Neural-network predictions for real and hypothetical materials (not simulated directly):

Calculations on interstitial Ca in CaBe2N2 (I4/mcm) (in the growth that favours it most) with ML-r2SCAN with HSE06 band edges (remark: further charges may be stable) yield a midgap formation energy of 3.06 eV. With ML-r2SCAN with HSE06 band edges, we obtain for the point defect Fe(O) in silver indium tungstate (P2/c) (optimal growth conditions for forming the defect) (remark: further charges may be stable) a midgap formation energy of 4.72 eV. With ML-r2SCAN with HSE06 band edges, we obtain for the point defect V(K) in K6Ti2O7 (P21/c) (optimal growth conditions for forming the defect) (remark: further charges may be stable) a midgap formation energy of 0.21 eV. With ML-r2SCAN with HSE06 band edges, we obtain for the point defect H(i) in phosphorus(V) oxide (Fdd2) (optimal growth conditions for forming the defect) (remark: further charges may be stable) a midgap formation energy of 1.16 eV. With ML-r2SCAN+rVV10 with HSE06 band edges, we obtain for the point defect Sn(Pb) in Ca2PbSnSi2O10 (P21) (optimal growth conditions for forming the defect) (remark: further charges may be stable) a midgap formation energy of -0.04 eV. Calculations on the point defect In(Zn) in CdZn4Se4S (Imm2) (optimal growth conditions for forming the defect) with ML-r2SCAN with HSE06 band edges (remark: further charges may be stable) yield a midgap formation energy of -0.10 eV. With an ML model of the study of a defect (r2SCAN+rVV10, against HSE06's band edges), we obtain for the point defect Fe(i) in CuInSiS4 (Cmcm) (remark: further charges may be stable) an E_f(defect) at E_F = (E_V + E_C)/2 for the most favorable chemical potentials of 1.66 eV. With ML-r2SCAN with HSE06 band edges, we obtain for the point defect O(i) in Sn3GeO8 (Immm) (optimal growth conditions for forming the defect) (remark: further charges may be stable) a midgap formation energy of 3.61 eV. Calculations on Se on S's site in Mg2GeS4 (Pnma) (in the growth that favours it most) with ML-r2SCAN with HSE06 band edges (remark: further charges may be stable) yield a midgap formation energy of 0.29 eV. Calculations on the point defect H(i) in gallium(III) arsenide (F-43m) with an ML model of the study of a defect (r2SCAN, against HSE06's band edges) (remark: further charges may be stable) yield an E_f(defect) at E_F = (E_V + E_C)/2 for the most favorable chemical potentials of 2.21 eV. Calculations on interstitial Ni in Rb2HgO2 (I4/mmm) with an ML model of the study of a defect (r2SCAN, against HSE06's band edges) (remark: further charges may be stable) yield an E_f(defect) at E_F = (E_V + E_C)/2 for the most favorable chemical potentials of 2.28 eV. With an ML model of the study of a defect (r2SCAN, against HSE06's band edges), we obtain for the point defect Ir(P) in In8SbP7 (P3m1) (remark: further charges may be stable) an E_f(defect) at E_F = (E_V + E_C)/2 for the most favorable chemical potentials of 2.61 eV. Calculations on Si on Ga's site in AlGa3N4 (Cm) with an ML model of the study of a defect (r2SCAN, against HSE06's band edges) (remark: further charges may be stable) yield an E_f(defect) at E_F = (E_V + E_C)/2 for the most favorable chemical potentials of -0.56 eV. Calculations on the point defect Br(Se) in CsSnSe3 (P-1) (optimal growth conditions for forming the defect) with ML-r2SCAN+rVV10 with HSE06 band edges (remark: further charges may be stable) yield a midgap formation energy of 0.61 eV. With an ML model of the study of a defect (r2SCAN+rVV10, against HSE06's band edges), we obtain for the point defect N(S) in Zn5In4Ga4S17 (I-4) (remark: further charges may be stable) an E_f(defect) at E_F = (E_V + E_C)/2 for the most favorable chemical potentials of 2.41 eV. Calculations on the point defect H(i) in MgZrPN (Aea2) (optimal growth conditions for forming the defect) with ML-r2SCAN with HSE06 band edges (remark: further charges may be stable) yield a midgap formation energy of 0.59 eV. With ML-r2SCAN with HSE06 band edges, we obtain for the point defect V(Sc) in Ga3ScO6 (I4/m) (optimal growth conditions for forming the defect) (remark: further charges may be stable) a midgap formation energy of 4.62 eV. Calculations on the point defect Cl(Se) in AgGaP2Se6 (P-31c) (optimal growth conditions for forming the defect) with ML-r2SCAN+rVV10 with HSE06 band edges (remark: further charges may be stable) yield a midgap formation energy of 0.94 eV. Calculations on Sc on Sn's site in MgSnAs2 (I-42d) (in the growth that favours it most) with ML-r2SCAN+rVV10 with HSE06 band edges (remark: further charges may be stable) yield a midgap formation energy of 1.59 eV. With ML-r2SCAN with HSE06 band edges, we obtain for the point defect P(N) in silicon nitride (Fd-3m) (optimal growth conditions for forming the defect) (remark: further charges may be stable) a midgap formation energy of 5.06 eV. With an ML model of the study of a defect (r2SCAN, against HSE06's band edges, with one trapped carrier's self-interaction removed), we obtain for the point defect F(i) in Mg2AsN3 (Cmc21) (remark: further charges may be stable) an E_f(defect) at E_F = (E_V + E_C)/2 for the most favorable chemical potentials of 3.71 eV. Calculations on the point defect H(i) in Sr3InN3 (Im-3) (optimal growth conditions for forming the defect) with ML-r2SCAN with HSE06 band edges (remark: further charges may be stable) yield a midgap formation energy of -0.28 eV. With ML-r2SCAN with HSE06 band edges, we obtain for the point defect O(N) in Mg2GaPN4 (Pmn21) (optimal growth conditions for forming the defect) (remark: further charges may be stable) a midgap formation energy of 0.97 eV. Calculations on interstitial Au in NaTaO3 (Pnma) with an ML model of the study of a defect (r2SCAN, against HSE06's band edges) (remark: further charges may be stable) yield an E_f(defect) at E_F = (E_V + E_C)/2 for the most favorable chemical potentials of 3.91 eV. Calculations on the point defect Ga(i) in low-pressure magnesium boron nitride with an ML model of the study of a defect (r2SCAN, against HSE06's band edges) (remark: further charges may be stable) yield an E_f(defect) at E_F = (E_V + E_C)/2 for the most favorable chemical potentials of 2.51 eV. With ML-r2SCAN with HSE06 band edges, we obtain for the point defect Li(Mg) in magnesium hydride (Pbcn) (optimal growth conditions for forming the defect) (remark: further charges may be stable) a midgap formation energy of 1.11 eV. With ML-r2SCAN+rVV10 with HSE06 band edges, we obtain for Se vacancy in AgMnInSe3 (Cm) (in the growth that favours it most) (remark: further charges may be stable) a midgap formation energy of 1.68 eV. With ML-r2SCAN+rVV10 with HSE06 band edges, we obtain for the point defect Sm(Cd) in Cd3HgTe4 (I-42m) (optimal growth conditions for forming the defect) (remark: further charges may be stable) a midgap formation energy of 1.13 eV. With an ML model of the study of a defect (r2SCAN, against HSE06's band edges), we obtain for the point defect H(i) in GaAl3O6 (Pc) (remark: further charges may be stable) an E_f(defect) at E_F = (E_V + E_C)/2 for the most favorable chemical potentials of 1.39 eV. With ML-r2SCAN+rVV10 with HSE06 band edges, we obtain for the point defect Co(Mg) in SrMg2BeSe4 (P21) (optimal growth conditions for forming the defect) (remark: further charges may be stable) a midgap formation energy of 0.35 eV. With ML-r2SCAN with HSE06 band edges, we obtain for the point defect Ca(Cd) in CdInF3 (C2/m) (optimal growth conditions for forming the defect) (remark: further charges may be stable) a midgap formation energy of 0.42 eV. With ML-r2SCAN with HSE06 band edges, we obtain for the point defect N(O) in Cd3ZnO4 (Pmn21) (optimal growth conditions for forming the defect) (remark: further charges may be stable) a midgap formation energy of 3.21 eV.